formula, symmetry, case, theory, remark, result
MoFe3Al6Si2, C2/m, -, ML-r²SCAN, -, bulk elastic modulus 143 GPa
GaAlN2, Pmc21, "N migration by the vacancy mechanism, charge: -3, path: the easiest", ML-r2SCAN on a learned potential's paths, -, barrier height for migration 2.87 eV
"junction between Cd0.25Mg0.75S0.0625Te0.9375 and MgSe0.125Te0.875, pseudomorphic on MgTe(001)", -, -, ML-HSE06 with spin–orbit coupling, this method failed a lab check, VBM of Cd0.25Mg0.75S0.0625Te0.9375 relative to MgSe0.125Te0.875 0.20 eV
Ba2Cs2NpO6, "C2/m, no. 12", -, ML-HSE, -, predicted band gap Eg 4.08 eV
CdLi6S12Sn3Zn2, "Pna21, no. 33", -, ML-HSE, -, predicted band gap Eg 3.27 eV
amorphous La76Si24 oxide, -, -, ML-r2SCAN with HSE06's shift, a learned potential made the glass; this method failed a lab check, predicted Tauc band gap 5.42 eV
"junction between Ge and Zn0.6875Mg0.3125S0.1875Se0.8125, pseudomorphic on GaAs(110)", -, -, ML-HSE06 with spin–orbit coupling, this method failed a lab check, VBM of Ge relative to Zn0.6875Mg0.3125S0.1875Se0.8125 1.93 eV
MgBr2 (0001) grown on Y2SiO5 (20-1), -, -, ML-r2SCAN+rVV10, this method failed a lab check, work of separation per unit area 0.28 J/m²
"film of crystalline Ba3WN4 on a-HfO2, with 2 interfacial O atoms per nm²", -, -, ML-r²SCAN, a learned potential made the glass; this method failed a lab check, effective work function (EWF) 3.72 eV
a-HfMgTiOx (Hf:Mg:Ti = 66:19:15), -, -, ML-r2SCAN+rVV10, a learned potential made the glass, Young's modulus of elasticity 143 GPa
AgCl6NaPb2, "R3, no. 146", -, ML-r2SCAN+rVV10, -, average electron effective mass 1.58 m0
CuO3SmSnSrTe, "P4/nmm, no. 129", -, ML-HSE06+D3, -, ΔHf -2.16 eV/atom